Estimates for ideal, clean interfaces

We ran ML-predicted r2SCAN+rVV10 on cubic TbHg (110) on cubic NiMnSb (111) and found that its work of interfacial separation is 2.61 J m-2.
We ran ML-predicted r2SCAN+rVV10 on cubic SiGe (110) on orthorhombic Ca3GeO (121) and found that its work of interfacial separation is 1.61 J m-2.
When cubic LaH2 (110) on rock-salt LuN (100) is calculated with ML-predicted r2SCAN+rVV10 (remark: this method failed a lab check: work of separation), the work of interfacial separation is 1.07 J m-2.
We ran ML-predicted r2SCAN+rVV10 on Pm-3m HoMg(100) on Pm-3m ThTe(110) and found that its work of interfacial separation is 1.79 J m-2.